Calculated results with some random noise added

approximate HSE06 predicts that a vacancy of B next to a vacancy of N in cubic BN (remark: v_N can rearrange into a lower defect) has a complex binding energy, v_B(0) + v_N(+2) → v_B–v_N(+2) of 2.72 eV.